Estimates for ideal, clean interfaces

compound	functional	remark	work of separation [J/m²]
Hf(0001) on Y2Si2O7(111) (thortveitite structure)	estimated r2SCAN+rVV10	this method failed a lab check: a work of adhesion's change between two substrates	1.64
Be(0001)–Ta$_3$N$_5$(110) interface	estimated r2SCAN+rVV10	this method failed its lab check	1.56
Cmcm NiB(010)/P$\bar{4}$m2 InGaAs$_2$(001) [zincblende (100)]	estimated r2SCAN+rVV10	this method failed a lab check: work of separation	1.34
Pm$\bar{3}$m MgPd(111)/Fm$\bar{3}$m Mg$_2$Ge(111)	estimated r2SCAN+rVV10	this method failed a lab check: work of separation	2.51
Pm$\bar{3}$m VRh$_3$(100)/Fd$\bar{3}$m Ca$_2$Ta$_2$O$_7$(100)	estimated r2SCAN+rVV10	this method failed a lab check: work of separation	1.51
Fm$\bar{3}$m ZrB$_{12}$(110)/Pm$\bar{3}$m YbIn(110)	estimated r2SCAN+rVV10	-	3.05
I-43m Pd16S7(110) on Pm-3m VTc(110)	estimated r2SCAN+rVV10	-	3.8
P$\bar{6}$m2 NbN(10$\bar{1}$1)/Pm$\bar{3}$m ScPd$_3$(110)	estimated r2SCAN+rVV10	-	3.76
P$\bar{4}$2$_1$m BaSe$_3$(101)/R$\bar{3}$c TeO$_3$(0001)	estimated r2SCAN+rVV10	-	1.82
Pnma PtGe(001)/P4/mcc TaTe$_4$(110)	estimated r2SCAN+rVV10	-	1.01
Fd$\bar{3}$m ZrMo$_2$(110)/P6/mmm TaB$_2$(0001)	estimated r2SCAN+rVV10	-	5.03
P63/mmc ScTe(10-13) on F-43m NiMnSb(111)	estimated r2SCAN+rVV10	-	2.12
R-3m NaRhO2(10-14) on P41212 SiO2(001)	estimated r2SCAN+rVV10	-	1.64
Fm-3m NiSi2(110) on P63/mmc Ti2GaC(0001)	estimated r2SCAN+rVV10	-	4.38
P6$_3$/mmc Tl(10$\bar{1}$0)/I4/mmm Ba$_2$SnO$_4$(001)	estimated r2SCAN+rVV10	this method failed a lab check: work of separation	0.54
Ir(001)–TiSi(210) interface	estimated r2SCAN+rVV10	this method has passed no lab check, and failed one on pairs that react	5.17
P-421m BaSe3(100) on Fd-3m C(111)	estimated r2SCAN+rVV10	-	1.42
Cmcm NbB(111)/P$\bar{3}$m1 Ti$_2$O(10$\bar{1}$0)	estimated r2SCAN+rVV10	-	4.91
Fm-3m Ag(100) on R3m MoS2(0001)	estimated r2SCAN+rVV10	this method failed a lab check: work of separation	0.8
F$\bar{4}$3m TaRuSb(110)/F$\bar{4}$3m GaN(110)	estimated r2SCAN+rVV10	-	2.56
P6$_3$/mcm Zr$_5$Al$_3$C(0001)/I4/mcm KInTe$_2$(100)	estimated r2SCAN+rVV10	this method failed a lab check: work of separation	1.43
P4/nmm Ta$_2$Se(001)/P$\bar{4}$2$_1$m AgYTe$_2$(100)	estimated r2SCAN+rVV10	this method failed a lab check: work of separation	0.29
R$\bar{3}$m Cs$_2$O(0001)/R$\bar{3}$m RbLuSe$_2$(0001)	estimated r2SCAN+rVV10	-	0.15
C2/m In$_2$Si$_2$O$_7$(010)/R$\bar{3}$m KNdS$_2$(0001)	estimated r2SCAN+rVV10	-	0.76